Estimates for ideal, clean interfaces

Formula; Theory; Remark; Work of separation (WoS) [J/m²]
zinc(0001)/tin dioxide (100); estimated r2SCAN+rVV10; this method failed a lab check: work of separation; 0.89
Fm-3m Pt(111) on Fm-3m Ca(110); estimated r2SCAN+rVV10; -; 3.88
ytterbium disilicide (11-21)/Gd2BiO2(001); estimated r2SCAN+rVV10; -; 2.03
Zr3AlN(001)/scandium diboride (11-20); estimated r2SCAN+rVV10; -; 3.52